C10H17N3O4 (P21) by ML-r2SCAN+rVV10 -> E_coh 4.54 eV/atom
CdGe2In2 (C2/m) by ML-r2SCAN+rVV10 -> E_coh 2.87 eV/atom
BaYPt₂Zn₂ (#164) by ML-r2SCAN meta-GGA -> E_coh 4.28 eV/atom
V3WSb4O20 (P2) by ML-r2SCAN+rVV10 -> E_coh 5.24 eV/atom
YMgSc₃SnN₆ (#143) by ML-r2SCAN meta-GGA -> E_coh 5.68 eV/atom
Mo4RuSi3 (I4/mcm) by ML-r2SCAN meta-GGA -> E_coh 5.77 eV/atom
NiThN₂ (#140) by ML-r2SCAN meta-GGA -> E_coh 6.11 eV/atom
Al₅In₅B₂Te₂P₃C₃ (#3) by ML-r2SCAN+rVV10 -> E_coh 4.50 eV/atom
Ba₂Cu₄Se₇S (#2) by ML-r2SCAN meta-GGA -> E_coh 3.64 eV/atom
Li₄AgI₅ (#156) by ML-r2SCAN meta-GGA -> E_coh 2.70 eV/atom
Cs₂FrZrSF₅ (#107) by ML-r2SCAN meta-GGA -> E_coh 4.68 eV/atom
Y₈ZrHgSeN₇ (#38) by ML-r2SCAN+rVV10 -> E_coh 6.16 eV/atom